P4/nmm ZrSiSe(001) on F-43m BP(110) was studied in ML-r2SCAN+rVV10 with HSE06 band edges (remark: this method failed a lab check), where its EF − Ev at the interface equals 1.01 eV.

Within ML-r2SCAN+rVV10 with HSE06 band edges, the hexagonal Co(0001)/MgTi2O5(001) contact (remark: this method failed a lab check) is found to have an EF − Ev at the interface of 3.53 eV.

Within ML-r2SCAN+rVV10 with HSE06 band edges, Fm-3m Cu(111) on R-3c AlF3(0001) (remark: this method failed a lab check) is found to have an EF − Ev at the interface of 7.35 eV.

the TiSi2(010) (Cmcm)/MgF2(100) contact, lattice match 2 was studied in ML-r2SCAN+rVV10 with HSE06 band edges (remark: this method failed a lab check), where its EF − Ev at the interface equals 7.62 eV.

the Cr2AlC(0001)/SiO2(110) (I-42d) contact was studied in ML-r2SCAN+rVV10 with HSE06 band edges (remark: this method failed a lab check), where its EF − Ev at the interface equals 5.06 eV.

R-3m Sb(0001) on P6322 BaAl2O4(0001) was studied in ML-r2SCAN+rVV10 with HSE06 band edges (remark: this method failed a lab check), where its EF − Ev at the interface equals 2.79 eV.

Within ML-r2SCAN+rVV10 with HSE06 band edges, P-6m2 NbN(10-10) on P-3m1 La2O3(01-11) (remark: this method failed a lab check) is found to have an EF − Ev at the interface of 2.48 eV.

the WC(10-10)/ZnSiAs2(101) contact was studied in ML-r2SCAN+rVV10 with HSE06 band edges (remark: this method failed a lab check), where its EF − Ev at the interface equals 0.58 eV.

I-4 Zr3Te(110) on Pnma Sb2S3(100) was studied in ML-r2SCAN+rVV10 with HSE06 band edges (remark: this method failed a lab check), where its EF − Ev at the interface equals 1.16 eV.

Within ML-r2SCAN+rVV10 with HSE06 band edges, the WC(11-20)/InGaN2(110) [wurtzite (10-10)] contact (remark: this method failed a lab check) is found to have an EF − Ev at the interface of 1.87 eV.

the Re(0001)/Er2O2Se(0001) contact was studied in ML-r2SCAN+rVV10 with HSE06 band edges (remark: this method failed a lab check; 4f levels left out), where its EF − Ev at the interface equals 1.55 eV.

Within ML-r2SCAN+rVV10 with HSE06 band edges, the Sb(0001)/CaMg2N2(0001) contact (remark: this method failed a lab check) is found to have an EF − Ev at the interface of 0.55 eV.

Within ML-r2SCAN+rVV10 with HSE06 band edges, the LaRh2(110)/NaCl(100) contact (remark: this method failed a lab check) is found to have an EF − Ev at the interface of 5.11 eV.

Within ML-r2SCAN+rVV10 with HSE06 band edges, the IrGe(001)/Ba5Ta4O15(0001) contact (remark: this method failed a lab check) is found to have an EF − Ev at the interface of 3.93 eV.

Within ML-r2SCAN+rVV10 with HSE06 band edges, the PtSi(100)/RbTmS2(0001) contact (remark: this method failed a lab check; 4f levels left out) is found to have an EF − Ev at the interface of 0.27 eV.

Within ML-r2SCAN+rVV10 with HSE06 band edges, the MoB(001)/Cu2GeSe3(010) contact (remark: this method failed a lab check) is found to have an EF − Ev at the interface of 0.59 eV.

the TiSi2(001) (Cmcm)/CuBS2(101) contact was studied in ML-r2SCAN+rVV10 with HSE06 band edges (remark: this method failed a lab check), where its EF − Ev at the interface equals 1.16 eV.

the SrMg(110)/MoO3(100) contact was studied in ML-r2SCAN+rVV10 with HSE06 band edges (remark: this method failed a lab check), where its EF − Ev at the interface equals 3.07 eV.

Within ML-r2SCAN+rVV10 with HSE06 band edges, the hexagonal Co(0001)/In4Se3(010) contact (remark: this method failed a lab check) is found to have an EF − Ev at the interface of 0.63 eV.

Within ML-r2SCAN+rVV10 with HSE06 band edges, the Mo(110)/orthorhombic BaTiO3(100) contact (remark: this method failed a lab check) is found to have an EF − Ev at the interface of 3.15 eV.

Pm-3m TmMg(111) on F-43m ScPdSb(110) was studied in ML-r2SCAN+rVV10 with HSE06 band edges (remark: this method failed a lab check; 4f levels left out), where its EF − Ev at the interface equals -0.04 eV.

Within ML-r2SCAN+rVV10 with HSE06 band edges, the TiSb2(112)/cubic ZnS(110) contact (remark: this method failed a lab check) is found to have an EF − Ev at the interface of 1.96 eV.

the Pd7Se2(10-1)/MgGeP2(110) contact was studied in ML-r2SCAN+rVV10 with HSE06 band edges (remark: this method failed a lab check), where its EF − Ev at the interface equals 1.03 eV.

Within ML-r2SCAN+rVV10 with HSE06 band edges, the PtCoO2(0001)/Cu2SiSe3(010) contact (remark: this method failed a lab check) is found to have an EF − Ev at the interface of 0.82 eV.